# Properties predicted by machine learning for real and hypothetical materials

C$_{8}$H$_{10}$N$_{4}$OS$_{2}$ (P2$_{1}$) by ML-r²SCAN+rVV10 → mean electron effective mass 5.9 m_e